Machine-learning estimates, not calculations

wurtzite AlN (P63mc), Ti at an Al site beside P at an Al site
functional: ML-HSE06
complex binding energy, P_Al(+2) + Ti_Al(0) → P_Al–Ti_Al(+2): 0.22 eV

4H-SiC (P63mc), Sb-on-Si substitution and P at a site normally held by Si side by side
functional: ML-estimated HSE06
stabilization energy of the pair in P_Si(+1) + Sb_Si(+1) + 2 e⁻ → P_Si–Sb_Si(0): 0.15 eV

Hf0.5Zr0.5O2 in hafnia's polar orthorhombic form, with Hf and Zr in alternate (001) planes, Cu_Zr substitution next to substitutional La on the Hf sublattice
functional: ML-estimated HSE06
energy lowering upon pairing, Cu_Zr(-1) + La_Hf(-1) → Cu_Zr–La_Hf(-2): 0.55 eV

rhombohedral LaAlO3, nearest-neighbor pair of a vacancy on the O site and O in place of one Al atom
functional: surrogate HSE06
neutral complex dissociation energy: 2.4 eV

zinc-blende ZnS (F-43m), C_Zn-Lu_Zn pair
functional: surrogate HSE06
binding energy for all-neutral constituents: 1.44 eV

α-Al2O3, sodium on the aluminum site beside carbon substituting for oxygen
functional: estimated HSE06
binding energy of the pair in charge state -3: -1.23 eV

wurtzite GaN (P63mc), Al in place of one Ga atom next to I in place of one N atom
functional: surrogate HSE06
binding energy with the Fermi level at the valence band's top: 0.11 eV

ZB GaAs, In_Ga-Sb_Ga complex
functional: surrogate HSE06
association energy for In_Ga(0) + Sb_Ga(+2) → In_Ga–Sb_Ga(+2): -0.02 eV

monoclinic HfO2, Ni-on-Hf substitution and the In_Hf substitutional defect side by side
functional: ML-HSE06
complex binding energy for total charge 0: 0.58 eV

bixbyite Y2O3, Zn substituting for Y paired with Mo substituting for Y at nearest-neighbour distance
functional: ML-HSE06
binding energy of the complex formed via Mo_Y(-2) + Zn_Y(-1) → Mo_Y–Zn_Y(-3): 0.26 eV

hafnon, HfSiO4, Ti on Hf's site next to interstitial C
functional: surrogate HSE06
binding energy (positive if they attract) (Ti_Hf(0) + C_i(+3) → Ti_Hf–C_i(+3)): 2.03 eV

wurtzite ZnO (P63mc), Sc-on-Zn substitution and an extra F atom between lattice sites on neighbouring sites
functional: ML-estimated HSE06
pair binding energy at total charge 0: 0.91 eV